barium tantalum nitride Ba2TaN3 (C2/c); ML-DFT (r2SCAN); conduction-band polaron binding energy 94 meV
barium zirconium oxide Ba2Zr7O16 (R-3); ML-r2SCANh; predicted min. direct gap 5.41 eV
La9MgAl12V4Ir5 (P-6m2); ML-DFT (r2SCAN); vt 2.46 km/s
Bi2TeSe5 (P-3m1); ML-r2SCAN+rVV10; theoretical density 6.79 g cm⁻³